Rough figures, taken from calculations and perturbed at random.

Property: shift of the band offsets (Ge less Si0.25Ge0.75); system: the Ge/Si0.25Ge0.75(001) heterojunction with O incorporated interstitially at the interface (0.79 x 10^14 cm^-2) (remark: the alloy is an ordered stand-in); approximate r2SCAN value: about 0.0 eV.
The value we adopt for the approximate r2SCAN shift of the band offsets (Ge less Si) of Ge on (111) Si with Sn substitution for either Ge or Si at the interface (1.95 x 10^14 cm^-2) is 0.0 eV.
For P in place of As at the interface of AlAs on GaAs(001) (1.56×10¹⁴ per cm²), the shift of the band offsets (AlAs less GaAs) expected from approximate r2SCAN is 0.0 eV.
This section concerns Bi in place of As at the interface of Al0.5Ga0.5As on GaAs(001) (1.56×10¹⁴ per cm²), whose shift of the band offsets (Al0.5Ga0.5As less GaAs) in approximate r2SCAN is 0.00 eV.
In this work, the shift of the band offsets (Si0.5Ge0.5 less Ge) for substitutional Sn on Ge or Si sites at the Si0.5Ge0.5/Ge(001) interface (0.78 x 10^14 cm^-2) (remark: the alloy is an ordered stand-in) at the approximate r2SCAN level is about 0.0 eV.
System: In in place of Al or Ga at the interface of Al0.5Ga0.5As on GaAs(001) (0.78×10¹⁴ per cm²); functional: approximate r2SCAN; shift of the band offsets (Al0.5Ga0.5As less GaAs): about -0.02 eV.
Based on approximate r2SCAN, the shift of the band offsets (GaP less Si) for GaP on Si(001) with Mg incorporated on Si sites at the interface (1.69 x 10^14 cm^-2) is estimated at 0.48 eV.
Checked the approximate r2SCAN shift of the band offsets (GaP less Si) for interstitial O at the GaP/Si(001) interface (1.69 x 10^14 cm^-2) and got about 0.1 eV.
Estimated shift of the band offsets (Si0.75Ge0.25 less Si) for interstitial O at the Si0.75Ge0.25/Si(001) interface (0.84 x 10^14 cm^-2) (remark: the alloy is an ordered stand-in; a nearly equal site gives another shift) (approximate r2SCAN): about 0.02 eV.
If you need the shift of the band offsets (In0.5Al0.5P less In0.5Ga0.5P) for In0.5Al0.5P on (001) In0.5Ga0.5P with N substitution for P at the interface (1.55 x 10^14 cm^-2), approximate r2SCAN gives 0.01 eV.
The table lists the approximate r2SCAN shift of the band offsets (Al0.5Ga0.5As less GaAs) for a substitutional In impurity (Al or Ga site) at the Al0.5Ga0.5As/GaAs(001) interface (1.56 x 10^14 cm^-2) as about 0.00 eV.
Note that the approximate r2SCAN shift of the band offsets (Si less Si0.75Ge0.25) for the Si/Si0.75Ge0.25(001) heterojunction with O incorporated interstitially at the interface (0.83 x 10^14 cm^-2) (remark: the alloy is an ordered stand-in; a nearly equal site gives another shift) is about 0.02 eV.
The shift of the band offsets (Al0.25Ga0.75N less GaN) that approximate HSE06 assigns to Al0.25Ga0.75N on (0001) GaN with Te substitution for N at the interface (2.85 x 10^14 cm^-2) is about 0.13 eV.
Evaluating the shift of the band offsets (Al0.25Ga0.75N less GaN) for Al0.25Ga0.75N on (0001) GaN with Te substitution for N at the interface (2.85 x 10^14 cm^-2) with approximate r2SCAN gives about 0.15 eV.
Method: approximate r2SCAN; property: shift of the band offsets (Si0.75Ge0.25 less Si); structure: interstitial O at the Si0.75Ge0.25/Si(001) interface (0.84 x 10^14 cm^-2) (remark: the alloy is an ordered stand-in; a nearly equal site gives another shift); value: 0.00 eV.
The predicted shift of the band offsets (Ge less Si0.25Ge0.75) for Ge on (001)-oriented Si0.25Ge0.75 with C occupying Ge or Si lattice sites at the interface (1.59 x 10^14 cm^-2) (remark: the alloy is an ordered stand-in), using approximate r2SCAN, is about 0.00 eV.
